Estimates for ideal, clean interfaces

Formula, Method, Remark, Work of separation [J/m²]
Fm-3m Ag(100) on I4/mcm Ta2B(001), surrogate r2SCAN+rVV10, -, 3.31
rhombohedral Bi(01-15) on body-centered tetragonal In(001), surrogate r2SCAN+rVV10, -, 0.69
rhombohedral AlF₃(01-12) on orthorhombic SrCaSn(100), surrogate r2SCAN+rVV10, -, 0.65
Pb(001) on a Ni₂Si(100) substrate, surrogate r2SCAN+rVV10, "this method has passed no lab check, and failed one on pairs that react", 1.88
fluorite-type PrH₂(110) on CsCl-type YbIn(100), surrogate r2SCAN+rVV10, -, 1.61
monoclinic NbTe₂(20-1) on rhombohedral InF₃(01-12), surrogate r2SCAN+rVV10, this method failed a lab check: work of separation, 0.21
rhombohedral Bi₄Se₃(0001) on AlB2-type YbSi₂(11-21), surrogate r2SCAN+rVV10, -, 0.85
hcp Er(0001) on trigonal BeF₂(10-11), surrogate r2SCAN+rVV10, this method failed a lab check: work of separation, 1.3
tetragonal MoSi₂(110) on rhombohedral KNdTe₂(0001), surrogate r2SCAN+rVV10, this method failed a lab check: work of separation, 0.37
hexagonal WC(10-10) on spinel ZnCr₂O₄(100), surrogate r2SCAN+rVV10, this method failed a lab check: work of separation, 1.88
CrB-type TaB(001) on hexagonal Tm(0001), surrogate r2SCAN+rVV10, -, 3.76
fluorite CaF₂(111) on rhombohedral La₄Ti₃O₁₂(0001), surrogate r2SCAN+rVV10, -, 0.61
tetragonal Fe₂B(101) on cubic AlAs(111)A, surrogate r2SCAN+rVV10, this method failed a lab check: work of separation, 1.87
Fm-3m Al(100) on P4/nmm ZrSiSe(001), surrogate r2SCAN+rVV10, -, 0.54
hexagonal Ti(0001) on cubic HfB₁₂(110), surrogate r2SCAN+rVV10, -, 6.03
monoclinic TaTe₂(20-1) on tetragonal MoO₂(100), surrogate r2SCAN+rVV10, -, 0.38